Neural-network predictions for materials that may not exist (not simulated directly):

With ML-r²SCAN+rVV10, we obtain for P63/mmc Ta4AlC3(0001) on Cmc21 HfGeTe4(010) (remark: this method failed a lab check) a work of interfacial separation of 1.8 J/m².
With ML-r²SCAN+rVV10, we obtain for F-43m LiAlGe(110) grown on Fm-3m Cu(100), fit 4 (remark: this method failed a lab check) a work of interfacial separation of 2.2 J/m².
Calculations on Fm-3m RbCl(100) grown on Fd-3m MgSc2S4(100) with ML-r²SCAN+rVV10 (remark: this method failed a lab check) yield a work of interfacial separation of 0.4 J/m².
Calculations on Pmmm KAuO2(010) grown on P63/mmc GaS(0001) with ML-r²SCAN+rVV10 (remark: this method failed a lab check) yield a work of interfacial separation of 0.2 J/m².
Calculations on P63/mmc ScTe(10-11) grown on P4/mmm NbIr(101) with ML-r²SCAN+rVV10 (remark: this method failed a lab check) yield a work of interfacial separation of 2.6 J/m².
With ML-r²SCAN+rVV10, we obtain for Pm-3m BaZrO3(110) grown on R-3c InF3(0001) (remark: this method failed a lab check) a work of interfacial separation of 1.8 J/m².
Calculations on P63/mmc LaSeF(0001) grown on Fm-3m PtSn2(111) with ML-r²SCAN+rVV10 (remark: this method failed a lab check) yield a work of interfacial separation of 0.7 J/m².
With ML-r²SCAN+rVV10, we obtain for R-3c InF3(01-12) grown on P4mm PbTiO3(100), fit 2 (remark: this method failed a lab check) a work of interfacial separation of 1.2 J/m².